film of orthorhombic PtF4(010) on rhombohedral MoSe2(0001)
functional: ML-r²SCAN+rVV10
remark: this method failed a lab check
work of separation: 0.48 J m⁻²

P-3m1 Ta2C(0001) on Pnma YCuS2(001), fit 3
functional: ML-r²SCAN+rVV10
remark: this method failed a lab check
work of separation: 2.31 J m⁻²

film of orthorhombic Hf3AlN(001) on tetragonal CdZnTe2(100) [zincblende (110)]
functional: ML-r²SCAN+rVV10
remark: this method failed a lab check
work of separation: 1.62 J m⁻²

film of cubic Nb(100) on tetragonal AgYTe2(100), fit 2
functional: ML-r²SCAN+rVV10
remark: this method failed a lab check
work of separation: 2.00 J m⁻²

film of tetragonal CuInSe2(110) on cubic TiN(100)
functional: ML-r²SCAN+rVV10
remark: this method failed a lab check
work of separation: 0.85 J m⁻²

film of hexagonal Ti2GaC(0001) on trigonal CaO2H2(0001)
functional: ML-r²SCAN+rVV10
remark: this method failed a lab check
work of separation: 1.49 J m⁻²

film of tetragonal TaP(001) on hexagonal SrCuAs(10-10)
functional: ML-r²SCAN+rVV10
remark: this method failed a lab check
work of separation: 2.47 J m⁻²

film of hexagonal PtSn(10-11) on trigonal CuScS2(11-20)
functional: ML-r²SCAN+rVV10
remark: this method failed a lab check
work of separation: 1.37 J m⁻²

film of tetragonal Mn3Ga(001) on cubic BN(111)B
functional: ML-r²SCAN+rVV10
remark: this method failed a lab check
work of separation: 3.43 J m⁻²

film of rhombohedral LaCuO2(01-12) on SiO2(001) (I-42d)
functional: ML-r²SCAN+rVV10
remark: this method failed a lab check
work of separation: 2.10 J m⁻²

film of hexagonal WC(11-20) on cubic Si(110)
functional: ML-r²SCAN+rVV10
remark: this method failed a lab check
work of separation: 3.57 J m⁻²

film of cubic V(100) on tetragonal In(101)
functional: ML-r²SCAN+rVV10
remark: this method failed a lab check
work of separation: 2.77 J m⁻²

film of tetragonal Cu2ZnGeSe4(001) on rhombohedral NaYS2(0001)
functional: ML-r²SCAN+rVV10
remark: this method failed a lab check
work of separation: 0.64 J m⁻²

film of cubic CoSi2(110) on hexagonal Er(10-10)
functional: ML-r²SCAN+rVV10
remark: this method failed a lab check
work of separation: 3.56 J m⁻²

film of hexagonal LaCu2(0001) on cubic Al(111)
functional: ML-r²SCAN+rVV10
remark: this method failed a lab check
work of separation: 2.63 J m⁻²

film of tetragonal PtS(110) on orthorhombic BiGaO3(100)
functional: ML-r²SCAN+rVV10
remark: this method failed a lab check
work of separation: 1.11 J m⁻²